Machine-learning estimates, not calculations

According to ML-r²SCAN+rVV10, ZrSi(001) on a PdAs2(110) substrate has a separation work of 2.1 J/m2.
At the ML-r²SCAN+rVV10 level, ZrPtGe(101) on a ScS(100) substrate shows a separation work of 1.67 J/m2.
According to ML-r²SCAN+rVV10, Cu(100) on a ScB12(110) substrate has a separation work of 3.74 J/m2.
According to ML-r²SCAN+rVV10, ScPd3(111) on an Ag(111) substrate has a separation work of 2.92 J/m2.
According to ML-r²SCAN+rVV10, Ir4Si5(001) on a hexagonal NbN(10-10) substrate has a separation work of 2.66 J/m2.
According to ML-r²SCAN+rVV10, YRh2(100) on a LaPt2(100) substrate has a separation work of 4.33 J/m2.
At the ML-r²SCAN+rVV10 level, Al4CO4(010) on a SrS2(112) substrate shows a separation work of 0.83 J/m2.
At the ML-r²SCAN+rVV10 level, PtSi(101) on a Ni2Si(101) substrate shows a separation work of 3.57 J/m2.
According to ML-r²SCAN+rVV10, La(111) on NbC(110) (rock salt structure) (remark: this method has passed no lab check, and failed one on pairs that react) has an ideal work of separation (W_sep) of 3.84 J/m2.
According to ML-r²SCAN+rVV10, I41/amd Sn(101) on Im-3m Mo(110) has a separation work of 3 J/m2.
According to ML-r²SCAN+rVV10, AlSb(110) on a SrS(100) substrate has a separation work of 0.51 J/m2.
According to ML-r²SCAN+rVV10, Be(10-11) on a TiN(100) substrate has a separation work of 1.92 J/m2.
At the ML-r²SCAN+rVV10 level, LiPb(01-12) on a NaBr(110) substrate (remark: this method failed a lab check: work of separation) shows a separation work of 0.41 J/m2.
At the ML-r²SCAN+rVV10 level, TiTc(100) on a PtCoO2(11-20) substrate shows a separation work of 3.95 J/m2.
At the ML-r²SCAN+rVV10 level, FeNi3(111) on a Ba5Nb4O15(0001) substrate (remark: this method failed a lab check: work of separation) shows a separation work of 0.67 J/m2.
At the ML-r²SCAN+rVV10 level, CeO2(111) on a Cs2PbCl6(111) substrate shows a separation work of 0.41 J/m2.
According to ML-r²SCAN+rVV10, BaZnOS(010) on a RbLuSe2(10-14) substrate has a separation work of 0.52 J/m2.
According to ML-r²SCAN+rVV10, Pnma NaMgF3(001) on Pnma LaGaO3(100) has a separation work of 2.05 J/m2.
At the ML-r²SCAN+rVV10 level, WC(10-10) on a Cu3NbSe4(100) substrate (remark: this method failed a lab check: work of separation) shows a separation work of 1.08 J/m2.
At the ML-r²SCAN+rVV10 level, Pt2Ge(11-21) on a MnTiO3(01-12) substrate (remark: this method failed a lab check: work of separation) shows a separation work of 1.42 J/m2.
At the ML-r²SCAN+rVV10 level, tetragonal BaTiO3(110) on a BAs(110) substrate shows a separation work of 1.52 J/m2.
At the ML-r²SCAN+rVV10 level, InGaAs2(100) [zincblende (110)] on an AlInP2(100) [zincblende (110)] substrate shows a separation work of 1.89 J/m2.
At the ML-r²SCAN+rVV10 level, Li3Sb(111) on a CdAs2(100) substrate shows a separation work of 1 J/m2.
At the ML-r²SCAN+rVV10 level, cubic NbN(100) on an Y2BiO2(101) substrate shows a separation work of 1.24 J/m2.